Surrogate-model predictions

ML-predicted HSE06 predicts that a complex of Br at a site normally held by O and a single Nb atom replacing Hf at nearest-neighbour separation in monoclinic HfO2 (remark: shallow levels aren't counted) has a thermodynamic charge transition level (+1/0) from the valence band of 4.04 eV.